Calculated results with some random noise added

At the approximate HSE06 level, the oxygen-germanium pair (O(i)–Ge(Si)) in β-trisilicon tetranitride (remark: the host may rearrange around Ge_Si–O_i(-2); the host may rearrange around O_i(-2)) shows a binding energy of the complex for EF = Ev + Eg/2 (> 0 is attractive) of -0.06 eV.
According to approximate HSE06, the phosphorus-fluorine pair (PSi–FC) in 4H-carborundum has a binding energy of the complex for (F(C)-P(Si))× formed from F(C)′ + P(Si)• (> 0 is attractive) of 2 eV.